# Surrogate-model predictions for materials that may not exist

## lithium thorium silver antimonide (Li₃Th₂AgSb₄) (#15)
ML-r2SCAN meta-GGA results
elastic tensor component C12: 33 GPa

## Y₂(TeO₃)₃ (#2)
ML-r2SCAN meta-GGA results
elastic tensor component C12: 21 GPa

## C4H8Hg3WO2 (P-1)
ML-r²SCAN+rVV10 results
elastic tensor component C12: 15 GPa

## DyAl₄In₅Ni₄Pd₃ (#10)
ML-r2SCAN meta-GGA results
elastic tensor component C12: 89 GPa

## copper cobalt sulfide (CuCo₄S₈) (#216)
ML-r2SCAN meta-GGA results
elastic tensor component C12: 72 GPa

## Hf3Co2Pd (P4/mmm)
ML-r2SCAN meta-GGA results
elastic tensor component C12: 113 GPa

## intermetallic Au₇Mg (#225)
ML-r2SCAN meta-GGA results
elastic tensor component C12: 136 GPa

## yttrium ruthenium phosphide (YRuP) (#189)
ML-r2SCAN meta-GGA results
elastic tensor component C12: 99 GPa

## calcium titanium oxide (Ca₂TiO₄) (#74)
ML-r2SCAN meta-GGA results
elastic tensor component C12: 65 GPa

## ordered RhI₁.₂Cl₁.₈ (#8)
ML-r2SCAN meta-GGA results
elastic tensor component C12: 15 GPa

## CeVSbO6 (P-31c)
ML-r²SCAN+U results
elastic tensor component C12: 156 GPa

## intermetallic LaRhPtIn₂ (#129)
ML-r2SCAN meta-GGA results
elastic tensor component C12: 86 GPa

## calcium chromium nitride (Ca₃CrN₃) (#176)
ML-r2SCAN meta-GGA results
elastic tensor component C12: 45 GPa

## silver bismuth ruthenium fluoride (Ag₈Bi₇RuF₃₂) (#139)
ML-r2SCAN meta-GGA results
elastic tensor component C12: 53 GPa

## C₁₄H₆CoRbN₂O₈ (#88)
ML-r²SCAN+rVV10 results
elastic tensor component C12: 17 GPa

## magnesium rhodium germanide (Mg₂Rh₂Ge) (#71)
ML-r2SCAN meta-GGA results
elastic tensor component C12: 109 GPa

## La4Pt2InSn (P-6m2)
ML-r2SCAN meta-GGA results
elastic tensor component C12: 56 GPa

## B₈H₉Br₃O (#218)
ML-r²SCAN+rVV10 results
elastic tensor component C12: 7 GPa

## intermetallic Sc₂TaMn₃ (#65)
ML-r2SCAN meta-GGA results
elastic tensor component C12: 36 GPa

## CeCu2Ga2 (I-4m2)
ML-r2SCAN meta-GGA results
elastic tensor component C12: 46 GPa

## Nb2Ga (F-43m)
ML-r2SCAN meta-GGA results
elastic tensor component C12: 129 GPa

## strontium rhodium oxide (SrRhO₃) (#10)
ML-r2SCAN meta-GGA results
elastic tensor component C12: 108 GPa

## MgTi₂NbNi₃Ge (#5)
ML-r2SCAN meta-GGA results
elastic tensor component C12: 117 GPa

## Zr₂Ta₂NbAl₂Re₈Ge₃ (#65)
ML-r2SCAN meta-GGA results
elastic tensor component C12: 155 GPa